# A fitted model's guesses for known or invented materials

Calculations on the Ba0.5Ca0.5Zr0.75Ge0.25O3/Ba0.5Ca0.5Hf0.75Ge0.25O3 heterojunction on a (001) AgNbO3 substrate with an ML model of a dielectric-dependent hybrid + spin-orbit coupling (remark: this method failed a lab check) yield an electron barrier from Ba0.5Ca0.5Zr0.75Ge0.25O3 into Ba0.5Ca0.5Hf0.75Ge0.25O3 of 0.51 eV.
Calculations on NaTa0.5Sb0.5O3/KNbO3 on CaTiO3(001) with an ML model of a dielectric-dependent hybrid + spin-orbit coupling (remark: this method failed a lab check) yield an electron barrier from NaTa0.5Sb0.5O3 into KNbO3 of -1.98 eV.
With an ML model of a dielectric-dependent hybrid + spin-orbit coupling, we obtain for the BaTiO3/LaSc0.5Al0.5O3 heterojunction on a (001) Sr0.5Ca0.5ZrO3 substrate (remark: this method failed a lab check) an electron barrier from BaTiO3 into LaAl0.5Sc0.5O3 of 2.79 eV.
With an ML model of a dielectric-dependent hybrid + spin-orbit coupling, we obtain for the KTaO3/YLu0.25In0.75O3 heterojunction on a (001) LSAT substrate (remark: this method failed a lab check) an electron barrier from KTaO3 into YIn0.75Lu0.25O3 of 1.94 eV.
With an ML model of a dielectric-dependent hybrid + spin-orbit coupling, we obtain for the Ag0.5K0.5NbO3/Sr0.5Pb0.5Hf0.5Ge0.5O3 heterojunction on a (001) NdGaO3 substrate (remark: this method failed a lab check) an electron barrier from K0.5Ag0.5NbO3 into Sr0.5Pb0.5Hf0.5Ge0.5O3 of 2.08 eV.
Calculations on the β-Al0.75In0.5Ga0.75O3/β-AlGaO3 heterojunction on a (001) β-AlGaO3 substrate with an ML model of a dielectric-dependent hybrid + spin-orbit coupling (remark: this method failed a lab check) yield an electron barrier from β-Al0.75In0.5Ga0.75O3 into β-AlGaO3 of 1.04 eV.
With an ML model of a dielectric-dependent hybrid + spin-orbit coupling, we obtain for the β-Al1.25In0.5Ga0.25O3/β-In0.25Al0.75GaO3 heterojunction on a (010) β-Al0.25Ga1.75O3 substrate (remark: this method failed a lab check) an electron barrier from β-Al1.25In0.5Ga0.25O3 into β-Al0.75In0.25GaO3 of 0.14 eV.
With an ML model of a dielectric-dependent hybrid + spin-orbit coupling, we obtain for the β-Ga1.75In0.25O3/β-Al0.25In0.5Ga1.25O3 heterojunction on a (010) β-In0.5Ga1.5O3 substrate (remark: this method failed a lab check) an electron barrier from β-In0.25Ga1.75O3 into β-Al0.25In0.5Ga1.25O3 of 0.01 eV.